Surrogate-model predictions

According to ML-predicted r2SCAN, vacancy-assisted Mn on Si sites (with V_Si) in CoSi2 (Fm-3m) (fluorite-type) has an energy barrier for diffusion (excluding formation) of 2.01 eV.